Estimated by a model fitted to DFT

ML-estimated r2SCAN+rVV10 predicts that Pm-3m SrTiO3(100) on P-31m BaSb2O6(10-12) has a work of separation of 1.38 J/m².
ML-estimated r2SCAN+rVV10 gives a film of TaN(10-10) (P-6m2) on tetragonal SnF4(001) (remark: this method failed a lab check: work of separation) a work of separation of 0.52 J/m².
ML-estimated r2SCAN+rVV10 predicts that a film of cubic Ag(111) on tetragonal Ba3SiO5(110) (remark: this method failed a lab check: work of separation) has a work of separation of 0.81 J/m².
ML-estimated r2SCAN+rVV10 predicts that a film of orthorhombic ZrSi(010) on cubic SrPd2(100) has a work of separation of 2.98 J/m².
ML-estimated r2SCAN+rVV10 predicts that a film of SiC(110) (F-43m) on orthorhombic BiVO4(010) has a work of separation of 2.23 J/m².
ML-estimated r2SCAN+rVV10 predicts that I41md NbP(001) on Fm-3m CaTe(100) (remark: this method failed a lab check: work of separation) has a work of separation of 1.39 J/m².
ML-estimated r2SCAN+rVV10 gives a film of tetragonal NdOBr(001) on orthorhombic Sb2S3(100) a work of separation of 0.18 J/m².
ML-estimated r2SCAN+rVV10 predicts that a film of tetragonal Ta2Ni(101) on tetragonal ZrGeO4(001) (remark: this method failed a lab check: work of separation) has a work of separation of 2.33 J/m².